Surrogate-model predictions

Formula	Theory	Remark	Work of separation W<sub>sep</sub> [J/m2]
P63/mmc Re(10-11) on I-43d Cu15Si4(110)	surrogate r2SCAN+rVV10	-	4.5
Cmcm Y3Ge4(001) on Pmc21 ScAlN2(100) [wurtzite (11-20)]	surrogate r2SCAN+rVV10	this method failed a lab check: work of separation	1.8
TiH<sub>2</sub>(101) (I4/mmm)/CoSi(111) (P2<sub>1</sub>3) junction	surrogate r2SCAN+rVV10	-	3.3
P63/mmc Ru(0001) on Fm-3m AgCl(100)	surrogate r2SCAN+rVV10	this method failed a lab check: work of separation	1.4
SrTiN<sub>2</sub>(001) (P4/nmm)/Ca<sub>2</sub>Si(001) (Pnma) junction	surrogate r2SCAN+rVV10	-	0.9
CrB<sub>4</sub>(101) (Pnnm)/SrHg(100) (Pm-3m) junction	surrogate r2SCAN+rVV10	-	2.5
I-42m Cu2HgSiTe4(001) on P212121 BeO2H2(011)	surrogate r2SCAN+rVV10	-	0.4
CuS<sub>2</sub>(110) (Pa-3)/Rb<sub>2</sub>Se(110) (Fm-3m) junction	surrogate r2SCAN+rVV10	this method failed a lab check: work of separation	0.7